Estimated by a model fitted to DFT

formula; symmetry; case; functional; migration barrier [eV]
4H-silicon carbide; -; Cr diffusing interstitially, charge state +2; estimated r2SCAN meta-GGA; 3.25
Cu2O; Pn-3m; Mo migration by the interstitial mechanism, cuprite, charge +2; ML-predicted r2SCAN meta-GGA; 0.83
garnet YAG; -; Ga diffusing interstitially, charge state +1; ML-r2SCAN meta-GGA; 0.73
β-gallium oxide; -; W diffusing interstitially, charge state +4; surrogate HSE06 hybrid DFT; 1.45
rhombohedral lithium tantalate; -; Co diffusing interstitially, charge state +3; estimated r2SCAN meta-GGA; 2.48
Al2O3; C2/m; Se migration by the interstitial mechanism, θ-phase, charge 0; surrogate r2SCAN meta-GGA; 0.2
zircon-type ZrSiO4; -; Pd diffusing interstitially, charge state 0; ML-HSE06 hybrid DFT; 0.12
BN; F-43m; Co migration by the interstitial mechanism, zinc-blende, charge +1; estimated r2SCAN meta-GGA; 1.33
indium phosphide; -; Ga diffusing interstitially, charge state -1; surrogate r2SCAN meta-GGA; 1.02
silver; -; vacancy-assisted diffusion of substitutional Au on Ag sites; ML-predicted r2SCAN meta-GGA; 0.7
rhombohedral lanthanum aluminate; -; Ta diffusing interstitially, charge state +3; estimated HSE06 hybrid DFT; 2.04
wurtzite beryllium oxide; -; vacancy-assisted diffusion of substitutional Te on O sites, charge state 0; estimated r2SCAN meta-GGA; 5.55